ML-r²SCAN+U predicts that Fe4TiOF11(201) surface (No. 20) has an ionization energy of 5.80 eV. ML-r²SCAN with HSE06 band edges predicts that the point defect H_i in Al2BiS4 (No. 126) (in the growth that favours it most) (remark: further charges may be stable) has a formation energy for E_F in the middle of the band gap of 1.56 eV. ML-r²SCAN+rVV10 predicts that Gd2SeF3 (No. 12) has a hole eff. mass of 4.2 m_e. ML-rev-vdW-DF2 predicts that SnY3Se2 (No. 42) has a ΔE_f of -1.53 eV/atom. ML-DFT-HSE06 gives the point defect N_O in HfBaSi3O9 (No. 188) (remark: further charges may be stable) a (0/-) level relative to the valence band maximum of 2.49 eV. ML-RPBE gives Pd3Ca2Ge5(010) surface (No. 72) a hydrogen adsorption energy calculated with the RPBE functional of 0.07 eV. ML-DFT-r2SCAN predicts that AgPdRhLa2 (No. 11) has a plasma frequency of 2.89 eV. ML-r²SCAN+rVV10 with HSE06 band edges predicts that body-centered cubic Li(100)/rhombohedral InBO3(10-14) (remark: this method failed a lab check) has a Schottky barrier Φ_n of 0.41 eV. ML-DFT-r2SCAN gives Hg2ZnS3 (Imm2) (temperature: 300) an isotope-pure κ_ph at T = 300 K, averaged over directions (BTE, r2SCAN) of 0.96 W/mK. ML-r²SCAN with HSE06 band edges gives the point defect La_i in NiLaSb (No. 216) (in the growth that favours it most) (remark: further charges may be stable) a formation energy for E_F in the middle of the band gap of 4.58 eV. an ML model of the study of adsorption in HSE06 (starting from r²SCAN's structures) gives Al3Ni12Mg(102) surface (No. 123) a HSE06-calculated hydrogen adsorption energy ΔE_H of -0.95 eV. ML-r²SCAN with hybrid band edges gives the a-Y2O3/InGaAs2 heterojunction (remark: a learned potential made the glass; this method failed a lab check) a conduction band offset (Y2O3 relative to InGaAs2) of 2.47 eV. ML-r²SCAN+rVV10 predicts that Hf3Rb4S14 (No. 15) has an estimated band gap of 2.10 eV. ML-r²SCAN+U gives SrBiCoO4 (P1) a hole eff. mass of 3.9 m_e. ML-r²SCAN+rVV10 gives PdS (Fm-3m) a plasma frequency of 4.29 eV. ML-DFT-r2SCAN gives Pt2Zn2Hf (No. 139) a shear elastic modulus of 52 GPa. ML-r²SCAN+rVV10 with HSE06 band edges predicts that the point defect H_i in ordered ZnSnAs1.5P0.5 (No. 5) (in the growth that favours it most) (remark: further charges may be stable) has a formation energy for E_F in the middle of the band gap of 1.50 eV. ML-r²SCAN+rVV10 gives P-3m1 Sc2C(01-11) on Pnma PtSi(011) (remark: this method failed a lab check) a work of separation (WoS) of 2.93 J/m2. ML-r²SCAN+rVV10 gives orthorhombic BiVO4(010) grown on ZnTiF6(10-10) [R-3m] (remark: this method failed a lab check) a work of separation (WoS) of 0.67 J/m2. ML-B3LYP gives TlGa2N3 (Cmc21) a static dielectric constant κ of 14.3. ML-DFT-HSE06 predicts that a-Si25.8Sr9.4Y5.7O37.8N21.2 (remark: a learned potential made the glass) has an estimated electronic band gap taking tail states into account of 4.28 eV. ML-r²SCAN+rVV10 predicts that the (101) surface of Pd8AsS7 (P1) has a surface energy σ of 0.94 J/m2. ML-DFT-r2SCAN gives ScS4B4 (Ima2) a ΔE_f of -0.75 eV/atom. ML-r²SCAN+U predicts that MnCa3O4 (No. 47) has an average electron effective mass of 0.60 m_e. ML-DFT-r2SCAN gives the Ga2AsSb(001)/Rh interface an interfacial energy per unit area (γ_int) of -0.46 J/m2. ML-r²SCAN with HSE06 band edges gives the ZnTe(001)/Ta3B4 interface (remark: this method failed a lab check) a Schottky barrier Φ_n of 1.37 eV. ML-DFT-r2SCAN predicts that ordered LaHg2.5Mg1.5(221) surface (No. 65) has a work function Φ of 3.53 eV. ML-DFT-r2SCAN predicts that Ru4CoZr5 (No. 123) has a K_0 of 178 GPa. ML-DFT-r2SCAN gives the InGaP2(001)/Au3Zn interface an interfacial energy per unit area (γ_int) of 0.48 J/m2. ML-r²SCAN+rVV10 predicts that Cu(111) on Mo-ended MoB2(0001) (rhombohedral MoB2 structure) (remark: this method failed a lab check) has an interfacial cleavage energy of 4.10 J/m2. ML-r²SCAN+rVV10 predicts that W3Te4S2 (No. 71) has a hole eff. mass of 0.64 m_e. ML-HSE06 + SOC gives the interface of GaAs with In0.3125Al0.5Ga0.1875As0.625P0.375, pseudomorphic on GaP(001) (remark: this method failed a lab check) a barrier height for electrons going from GaAs to In0.3125Al0.5Ga0.1875As0.625P0.375 of -0.28 eV.